Output of a DFT surrogate for real and hypothetical materials.

* Al0.58B0.25La0.17O0.879N0.414 glass: ML-r2SCAN with HSE06's shift (remark: a learned potential made the glass; this method failed a lab check) estimated optical band gap (Tauc) 4.8 eV
* Ti7Zr10N17 in Pm-3m: ML-r²SCAN estimated bandgap energy 0.0 eV
* Zn5MnHf6 in Immm: ML-r²SCAN estimated bandgap energy 0.0 eV
* NiSi2 (111) [Fm-3m] contact on BaNiO3 (10-10) [P63/mmc]: ML-r2SCAN+rVV10 with HSE06 band edges (remark: this method failed a lab check) electron injection barrier 0.6 eV
* potassium nitrate in P4332: ML-r2SCAN+rVV10 formation energy from the elements -1.0 eV atom⁻¹
* RuTi2O6 in P42/mnm: ML-HSE estimated bandgap energy 1.8 eV
* Ta2VB2 in P4/mbm, (201) surface: ML-r²SCAN workfunction 4.5 eV
* Rb2LaUOs2S8 in P-1: ML-HSE estimated bandgap energy 1.2 eV
* amorphous Hf17As22Si45Te16: ML-r2SCAN with HSE06's shift (remark: a learned potential made the glass; this method failed a lab check) estimated optical band gap (Tauc) 1.4 eV
* TiReTcTe in P4/nmm: ML-HSE estimated bandgap energy 0.0 eV
* Mg0.41Si0.38Ti0.21O1.363N0.151 glass: ML-r²SCAN (remark: a learned potential made the glass) energy of formation per atom -2.8 eV atom⁻¹
* MgAu/AlGaN2 (000-1): ML-r²SCAN interfacial energy 1.5 J/m²